Predictions of a model fitted to DFT (not calculations):

compound	symmetry	theory	electronic contribution to the polarizability [Å³ per formula unit]
Ra3SrO4	Pm-3m	ML-HSE06	20.0